Rough figures, taken from calculations and perturbed at random

monoclinic HfO2, Al_Hf substitution next to substitutional Ca on the Hf sublattice by approximate HSE06 -> pair binding energy for a Fermi level at the conduction band's bottom 0.15 eV